Estimated by a model fitted to DFT

| compound | symmetry | system | theory | remark | result |
|---|---|---|---|---|---|
| GaN | - | tellurium–carbon complex (TeN–CGa) | ML-estimated hybrid DFT (HSE06) | shallow levels aren't counted | donor level (1+/0) above Ev 3.07 eV |
| C | Fd-3m | Si on C's site next to interstitial C | ML-estimated hybrid DFT (HSE06) | shallow levels aren't counted | donor level (1+/0) above Ev 1.18 eV |
| wurtzite BeO | P63mc | lithium–vacancy complex (Li_i–V_Be) | surrogate hybrid DFT (HSE06) | shallow levels aren't counted | donor level (1+/0) above Ev 0.92 eV |
| cubic In2O3 | - | oxygen–phosphorus complex (O_i–P_In) | surrogate hybrid DFT (HSE06) | shallow levels aren't counted | transition level (2+/0) above Ev 1.71 eV |
| rutile SnO2 | P42/mnm | yttrium–indium complex (YSn–InSn) | surrogate hybrid DFT (HSE06) | shallow levels aren't counted | donor level (1+/0) above Ev 0.33 eV |
| HfZrO4 | Pc | zinc–carbon complex (ZnZr–CZr), an ordered alloy | ML-predicted hybrid DFT (HSE06) | shallow levels aren't counted | triple donor level (3+/2+) above Ev 0.39 eV |
| InP | - | manganese–iron complex (Mn_i–Fe_i) | estimated hybrid DFT (HSE06) | shallow levels aren't counted | double donor level (2+/1+) above Ev 0.6 eV |
| zinc-blende SiGe | F-43m | nickel–magnesium complex (Ni_i–Mg_Ge), an ordered alloy | estimated hybrid DFT (HSE06) | shallow levels aren't counted | double acceptor level (1-/2-) above Ev 0.82 eV |
| monoclinic ZrO2 | - | strontium–beryllium complex (SrZr–BeZr) | surrogate hybrid DFT (HSE06) | shallow levels aren't counted | transition level (0/2-) above Ev 1.36 eV |
| 2H-MoS2 | P63/mmc | vacancy of Mo next to interstitial Ni | ML-predicted hybrid DFT (HSE06) | shallow levels aren't counted | acceptor level (0/1-) above Ev 0.5 eV |
| CdTe | - | oxygen–barium complex (O_i–Ba_Cd) | ML-estimated hybrid DFT (HSE06) | shallow levels aren't counted | donor level (1+/0) above Ev 0.02 eV |
| hafnon (HfSiO4) | - | silicon–manganese complex (Si_i–Mn_Si) | surrogate hybrid DFT (HSE06) | shallow levels aren't counted | transition level (3+/1+) above Ev 3.54 eV |